# Predictions of a model fitted to DFT for real and hypothetical materials (not first-principles results)

With ML-DFT-r2SCAN, we obtain for glassy Sn$_{0.51}$In$_{0.38}$Al$_{0.11}$O$_{1.755}$ (remark: a learned potential made the glass) a zero-frequency dielectric constant of 14.7.

With an ML model of a dielectric-dependent hybrid + spin-orbit coupling, we obtain for the BaTiO$_3$–BaZr$_x$Ge$_{1-x}$O$_3$ (x = 0.5) heterointerface on a (001) PrScO$_3$ substrate (remark: this method failed a lab check) a conduction-band offset (second layer minus the first layer) of 2.42 eV.

With ML-r2SCAN with HSE06's shift, we obtain for glassy Sb$_{0.46}$Se$_{0.54}$ (remark: a learned potential made the glass; this method failed a lab check) a predicted optical band gap E$_g$ from the Tauc plot of 1.07 eV.

Calculations on aluminum telluride in R3 with ML-DFT-r2SCAN yield a static dielectric constant κ of 9.5.

With ML-r2SCAN+rVV10, we obtain for Ccce AuSn4(010) on P213 PdGa(110) (remark: this method failed a lab check) an interfacial work of separation of 1.80 J/m².

With ML-DFT-r2SCAN, we obtain for LaRhF$_7$ in P2$_1$/c a hole effective mass of 22.5 m_e.

Calculations on Cu with Bi in solid solution (450 K) with ML-DFT-r2SCAN yield a free energy of grain boundary segregation of -1.05 eV.

Calculations on MgO(100) [Fm-3m] covered by HoRh(110) [Pm-3m], coincidence cell 2 with ML-r2SCAN+rVV10 (remark: this method failed a lab check) yield an interfacial work of separation of 0.88 J/m².

With ML-DFT-r2SCAN, we obtain for Sc$_7$Au$_3$N$_2$ in Cmmm a Drude plasma energy ħΩ_p of 2.55 eV.

With ML-DFT-HSE06, we obtain for a H vacancy (VH) in LiAsO$_3$NH$_3$ in P6$_3$ (remark: further charges may be stable) a (0/-) acceptor level above the valence band of 2.50 eV.

Calculations on CrCu$_4$AgPd$_{10}$Pt$_4$ in P-6m2 with ML-DFT-r2SCAN yield a Drude plasma energy ħΩ_p of 3.84 eV.

With ML-DFT-HSE06, we obtain for CaTlPF8 in C2/c a formation energy of -3.03 eV/atom.

Calculations on LiY$_2$TlSi in P4/mmm with ML-DFT-r2SCAN yield a formation energy of -0.52 eV/atom.

With ML-r2SCAN+rVV10 with HSE06 band edges, we obtain for interstitial Pd in PdS2 in Pna21 (remark: further charges may be stable) a (+/0) donor level above the valence band of 0.58 eV.

With ML-r2SCAN with HSE06's shift, we obtain for glassy Ge$_{0.38}$Sb$_{0.25}$Te$_{0.08}$S$_{0.29}$ (remark: a learned potential made the glass; this method failed a lab check) a predicted optical band gap E$_g$ from the Tauc plot of 0.46 eV.

Calculations on a film of crystalline Ta$_3$Pt on a-HfSiO$_4$ with ML-DFT-r2SCAN (remark: a learned potential made the glass) yield an unrelaxed interfacial separation energy per unit area of 2.48 J/m².

Calculations on glassy tantalum silicon oxynitride (Si/(Ta+Si) = 0.3, N/(N+O) = 0.05) with ML-DFT-r2SCAN (remark: a learned potential made the glass) yield an E$_{form}$ of -2.80 eV/atom.

With ML-r2SCAN+rVV10, we obtain for glassy Al$_{0.48}$Ti$_{0.23}$Sr$_{0.2}$Hf$_{0.09}$O$_{1.56}$ (remark: a learned potential made the glass) a Young's modulus of 104 GPa.

Calculations on Ba$_6$CaNiTe$_3$I$_5$ (21-30) in P6$_3$/mmc with ML-RPBE yield a ΔE_H (RPBE) of -0.45 eV.

Calculations on a film of WB$_2$ on GaP(110) with ML-r2SCAN with HSE06 band edges (remark: this method failed a lab check) yield an n-type SBH of 1.06 eV.

Calculations on rubidium lithium beryllium oxide (RbLi5Be8O11) in C2/c with ML-DFT-r2SCAN yield a CBM effective mass of 0.64 m_e.

Calculations on SrLaCoO$_4$ in P2/m with ML-r2SCAN+rVV10 yield a predicted band gap of 0.33 eV.

With ML-DFT-r2SCAN, we obtain for non-crystalline Fe$_{0.6}$Ta$_{0.09}$B$_{0.31}$ (remark: a learned potential made the glass) a gravimetric density of 8.62 g/cm3.

Calculations on SrZn$_2$P$_2$(0001) [P-3m1] covered by Au(110) [Fm-3m] with ML-r2SCAN+rVV10 (remark: this method failed a lab check) yield an interfacial work of separation of 1.54 J/m².

With ML-r2SCAN+rVV10, we obtain for Y$_3$BiN$_5$ (111) in I4/mcm an E$_{surf}$ of 1.03 J/m².

Calculations on a neutral O vacancy (VO) in LuBiO$_2$ in R-3m (oxygen chemical potential at its upper limit) with ML-DFT-r2SCAN yield a formation enthalpy of 4.58 eV.

Calculations on Y$_2$Ir$_2$Mn (100) in Immm with ML-DFT-r2SCAN yield a vacuum work function of 3.49 eV.

Calculations on AgPuBr$_5$ in C2/c with ML-DFT-HSE06 yield a predicted band gap of 1.33 eV.

With an ML model of a dielectric-dependent hybrid + spin-orbit coupling, we obtain for the Y$_{0.5}$Bi$_{0.5}$Ga$_{0.25}$Lu$_{0.75}$O$_3$–Ca$_x$Pb$_{1-x}$SnO$_3$ (x = 0.5) heterointerface on a (001) Sr$_{0.5}$Ca$_{0.5}$ZrO$_3$ substrate (remark: this method failed a lab check) a conduction-band offset (second layer minus the first layer) of -1.26 eV.

Calculations on YbPd(110) [Pm-3m]/WSe$_2$(0001) [P6$_3$/mmc] with ML-r2SCAN+rVV10 with HSE06 band edges (remark: this method failed a lab check) yield an n-type SBH of 0.37 eV.

Calculations on CaNdNiSbO6 in Pc with ML-HSE06, on the structure from r2SCAN+U yield an electronic contribution to the dielectric constant of 4.04.

With ML-r2SCAN+rVV10, we obtain for Fr6CaSe4 in P63mc (remark: without LO-TO splitting) a highest-frequency Γ mode without LO–TO splitting of 187 1/cm.